Machine-learning estimates, not calculations

ML-predicted HSE06 hybrid DFT predicts that a N–Sn defect pair (N_O–Sn_Hf) in m-HfO2 has a pairing energy (positive means attraction) for N_O′ + Sn_Hf^× -> (N_O-Sn_Hf)′ of 0.3 eV.